Co(0001)/MoN-ended MoN(11−20) by ML-r2SCAN+rVV10 (remark: this method failed a lab check) → separation work 3.61 J/m²
Hg0.375Zn0.625S0.3125Se0.6875/InP heterostructure, strained to In0.625Al0.375As (001) by ML-HSE06 + SOC (remark: this method failed a lab check) → valence band offset Ev(Hg0.375Zn0.625S0.3125Se0.6875) − Ev(InP) -0.11 eV
Ba2PtGa [R3m] by ML-optB86b-vdW → predicted bandgap energy 0.00 eV
CoGa3 on AlGaN2(000-1) by ML-r2SCAN with HSE06 band edges (remark: this method failed a lab check) → n-type barrier height 1.86 eV